Formula & Symmetry & Case & Theory & Result \\
\hline
MnRh2 & Cm & - & ML-r2SCAN & θ_D 415 K \\
CaGd2NbO6 & R-3 & - & ML-r2SCAN & minimum lattice thermal conductivity 1.11 W/m·K \\
Cs2NaMnF6 & C2/m & - & ML-r2SCAN+U & phonon contribution to the Helmholtz free energy (T = 100 K) 34.8 meV per atom \\
Cd3Si3Ag6Ge2Te7Se7 & P4/nmm & - & ML-r2SCAN+rVV10 and r2SCAN & electron polaron stabilization energy 14 meV \\
CoGeO3 & R-3 & at 300 K & ML-r2SCAN+U & lattice thermal conductivity along [001] 14.1 W/m·K \\
PrMg2(100)/CoSi(100) junction & - & - & ML-r2SCAN+rVV10 & minimum interfacial distance 2.50 angstrom \\
Sr3MgTa2O9 (strontium magnesium tantalate) & P-3m1 & (0001) facet & ML-r2SCAN & occupied surface-state energy relative to the VBM 0.153 eV \\
TlGeF7 & P21 & - & ML-r2SCAN & width of the largest phonon bandgap 32 1/cm \\
BaLaPSe & R3m & - & ML-r2SCAN+rVV10 and r2SCAN & electron polaron coupling constant α 1.10 \\
Te2PaNiO6 & P-1 & - & ML-r2SCAN & Weiss temperature θ_W -18 K \\
Hf5In2Sb2 & P213 & - & ML-r2SCAN & total density of states (TDOS) at E_F 0.591 per eV per atom \\
La2TiHf4Ga3 & P-4m2 & - & ML-r2SCAN & optical reflectivity R at 450 nm 52.1 % \\
CoLu3Sc3SnO12 & P63mc & - & ML-r2SCAN+U & largest atom-resolved magnetic moment 2.54 μB \\
ZrTiSe4 & C2/m & - & ML-r2SCAN+rVV10 & modulus of elasticity 60 GPa \\
NaErCl4 & P2/c & - & ML-r2SCAN and r2SCAN+rVV10 & electronic polarizability 14.0 Å³ per formula unit \\
CuAg7Hg2Sb2 & Cmmm & - & ML-r2SCAN & fraction of daylight transmitted by a 10-nm-thick film 25.0 % \\
Ba16Mg32Zn24Ag7F & Pmn21 & - & ML-r2SCAN & width of the hyperbolic region 0.000 eV \\
Cs2CoPo2 & Ibam & at 300 K & ML-r2SCAN+rVV10 & cutoff frequency for 50% of the phonon heat transport 19.7 1/cm \\
Cmc21 BaMgF4(010) on Pnnm FeSe2(101) & - & - & ML-r2SCAN+rVV10 with HSE06 band edges & conduction band discontinuity ΔE_c (positive if higher in BaMgF4) 3.00 eV \\
NaSn(CO3)2 & C2/c & (1 0 0) facet & ML-r2SCAN+U & estimated surface gap 1.42 eV \\
CaZnO(MoO4) & P21/c & - & ML-HSE06 & estimated smallest direct band-gap energy E_g,dir 4.64 eV \\
Y2ScMo3Rh18 & P2/m & - & ML-r2SCAN & elastic anisotropy index Aᵁ 0.262 \\
TlSrF3 & R3c & - & ML-r2SCAN & square of the maximum thickness-mode electromechanical coupling factor 5.07 % \\
NiSbTe & P213 & (110) surface & ML-r2SCAN+rVV10 & tensile surface stress τ averaged over in-plane directions 1.07 N/m \\
ZrTi2Ni9 & R-3m & - & ML-r2SCAN & lowest plasmon energy 12.0 eV \\
LuMn6Si6 & P6/mmm & - & ML-r2SCAN & inverse volume compressibility 162 GPa \\
Cs3UAl2CoCl14 & P-1 & - & ML-r2SCAN+U+rVV10 & mass per unit volume 3.30 g/cm^3 \\
Zn2AlTaN4 & Pmn21 & at 300 K & ML-r2SCAN & cutoff frequency for 90% of the phonon heat transport 140 1/cm \\
Zn2AlP5 & I-4 & - & ML-GW (G0W0@r2SCAN) & estimated smallest direct band-gap energy E_g,dir 2.23 eV \\
Sn4SiTe6 & Cc & - & ML-HSE06 & estimated smallest direct band-gap energy E_g,dir 0.98 eV \\
YMg11Pd & I4/mmm & - & ML-r2SCAN & Debye-averaged speed of sound 3.61 km s⁻¹ \\
Ba6Sc2Al4S15 & P2/c & - & ML-r2SCAN shifted to the HSE06 gap & Abbe value 17.4 \\